- rhombohedral LaSc2Si2Ge2 in R-3: ML-r2SCAN lowest plasmon energy ħω_pl 14.9 eV
- orthorhombic Ba2Ru6AgB in Amm2: ML-r2SCAN reflectance at 450 nm 53.6 %
- tetragonal Ba6Zn6TiS14 in I4/mcm: ML-r2SCAN+rVV10 transverse sound velocity 2.47 km s⁻¹
- monoclinic Cu2Mn2O7 in C2/c: ML-r2SCAN+U electron m* (∥ c) 1.61 m0
- orthorhombic Hg2MgS3 in Imm2: ML-r2SCAN h⁺ polaron binding energy 42 meV
- orthorhombic Cu2BSe3 in Cmc2_1: ML-r2SCAN reflectance at 650 nm 10.6 %
- orthorhombic MgAg5Si2 in Immm: ML-r2SCAN E_coh per atom 3.09 eV/atom
- tetragonal BaB2C2 in P4/mbm: ML-r2SCAN D(E_F) with spin-orbit interaction 0.0512 per eV per atom